Estimates, from a fitted model

# ML-estimated band gap [eV]; ML-estimated static dielectric constant; ML-estimated modulus of rigidity [GPa]
Gd₃Si₂S₈I₀.₂Br₀.₈: 3.01 13 24.7
CsBaBi4SbSe9: 0.58 65 16.3
Ga2ISe3: 2.22 9 14.1
Sr₃As₃FO₁₀: 5.11 9 35.2
K₃B₆Cl₀.₉Br₀.₁O₁₀: 6.87 5.7 33.1
KAlS2: 4.48 7.8 12.0
Mo0.95Sb0.05S2: 1.81 13 37.7
H₃BN₂: 5.74 4.6 13.2
BCr₂₄S₃₉: 1.03 16 48.7
Cd0.98Cu0.02Te: 1.48 11 13.9
W₀.₉₄Mo₀.₀₆Se₂ (No. 194): 1.57 13 37.5
AgAl₀.₉₈Fe₀.₀₂O₂: 3.13 10 66
SnP₂Se₆ (No. 146): 1.64 18 11.6
KScCdS3O10: 5.41 8 22.3
In0.74Ga0.26Te2Ag: 1.06 11 15.2
Zn₀.₆₅Co₀.₃₅O (No. 186): 3.00 9 43.6
Cu0.78In0.24Ga0.76Se2: 1.45 11 25.8
Nb₂Mn₆Sc₂Yb₆O₂₉: 2.17 25 81
Ga₂Ge₀.₆Li₂S₆Si₀.₄: 3.69 8 21.4
Tl₂Sm₃BSe₃O₆: 2.04 17 22.8
ZnGeN1.98Br0.02: 3.18 10 99
LiScI₄O₁₁.₈₈N₀.₁₂: 4.11 12 20.9
V₂Sc₄Mg₃O₁₄: 3.27 15 67
AsS₀.₉₈Se₀.₀₂: 2.28 13 7.5
InDyLa₂SeO₅: 2.75 20 48.3
Mg0.85Ru0.15O: 2.57 9 108
CaCuSO: 1.59 14 29.3
OsO₅Se₀.₈S₀.₂: 1.80 12 24.2
VN(PO4)2: 2.56 6.7 20.1
Li₀.₁₅Cs₀.₈₅Te₂O₆: 1.48 19 45.4
Sr₁.₂Ca₀.₈ZrO₄: 5.53 23 71
LiSnAsO5: 4.48 10 47.7